A fitted model's guesses (not first-principles results)

compound, symmetry, case, theory, remark, result
B5Ge3H9Ni6Ta12, "P4/mmm, #123", (102) facet, ML-PBEsol, -, specific surface energy 2.27 J/m2
O6Ra2SrU, "R-3, #148", "neutral vacancy on the O sublattice, in the oxygen-rich limit", ML-r2SCAN, -, defect formation energy 5.12 eV
BaBiZr, "I4/mmm, #139", (001) facet, ML-r2SCAN+rVV10, -, electron work function 1.90 eV
Ti4C3N, R-3m, (01-18) surface, ML-LDA, -, electron work function 4.17 eV
Bi6Cs6N2PtTe3, "Pm, #6", -, ML-r2SCAN+rVV10, -, E_form -0.54 eV atom⁻¹
Ir(001) on PbWO4(101) (scheelite structure), -, -, ML-r2SCAN+rVV10 with HSE06 band edges, -, n-SBH 2.37 eV
CuP2Se, Pbca, I on Se's site, ML-HSE06, further charges may be stable, (+/0) charge transition level above the VBM 0.61 eV
Al2Au2Y, "P4/nmm, #129", (100) facet, ML-r2SCAN, -, electron work function 4.28 eV
HHf7N10NdSc2Te3, "P-1, #2", -, ML-r2SCAN, -, effective mass of electrons 0.69 m_0
Ag2PS5Sb, "Cm, #8", -, "ML-HSE06 with spin-orbit coupling where it matters, averaged at 300 K, over all directions", -, direction-averaged hole mass from HSE06 0.93 m_0
PdSn–diamond(100) interface, -, -, ML-r2SCAN with HSE06 band edges, this method failed a lab check, n-SBH 4.50 eV
B2MgO2Sc2, "R-3m, #166", -, ML-r2SCAN+U, -, predicted band gap E_g 0.00 eV
Sr2Hf7O16, R-3, "Cl on O's site, in the growth that favours it most", ML-r2SCAN with HSE06 band edges, further charges may be stable, formation energy for E_F in the middle of the band gap 1.16 eV
corundum-type O3Tl2, -, -, ML-HSE06 with spin-orbit coupling where it matters, -, effective mass of electrons 0.121 m_0
AsTe, "Ima2, #46", -, ML-r2SCAN+rVV10, -, "Tr(κ_L)/3 of the isotopically pure material at 300 K (BTE, r2SCAN functional) 1.12 W/(m K)"
R-3c FeBO3(0001) on R-3m AgScO2(01-12), -, -, ML-r2SCAN+rVV10 with HSE06 band edges, -, valence band offset E_v(FeBO3) − E_v(AgScO2) -1.72 eV
amorphous Hf0.79Nb0.17Si0.04OxNy (N/(N+O) = 0.51), -, -, ML-r2SCAN with HSE06's shift, a learned potential made the glass; this method failed a lab check, predicted optical gap E_opt from Tauc extrapolation 3.02 eV
Te2S3Br, P-1, (10-1) surface, ML-r2SCAN+rVV10, -, ionization potential 5.88 eV
Sr16ThNbCo6N19, P-1, -, ML-r2SCAN, -, E_form -0.84 eV atom⁻¹
Sc2Mg2O5, Pna21, (001) surface, ML-r2SCAN+U+rVV10, -, specific surface energy 1.62 J/m2
Ir2Mg2Sc, "Cmmm, #65", (131) facet, ML-r2SCAN, -, electron work function 4.02 eV
NbO4Sc, "C2/m, #12", -, ML-r2SCAN, -, "Tr(κ_L)/3 of the isotopically pure material at 300 K (BTE, r2SCAN functional) 9.1 W/(m K)"
Nd4Ti3SnO14, R-3m, at 300 K, ML-r2SCAN, -, κ_lat without phonon-isotope scattering 1.99 W/(m K)
"interface of InxGa1−xP (x = 0.4375) with GaAs1−xPx (x = 0.75), strained to Al0.3125Ga0.6875As (001)", -, -, ML-HSE06+SOC, this method failed a lab check, valence band offset E_v(In0.4375Ga0.5625P) − E_v(GaAs0.25P0.75) -0.26 eV